MgCdFe2Ti2P6O24 [R3] by ML-r²SCAN+U => electron density of states mass 24.7 m_e
BaCdGeB2S8 [P1] by ML-r2SCAN => electron density of states mass 2.8 m_e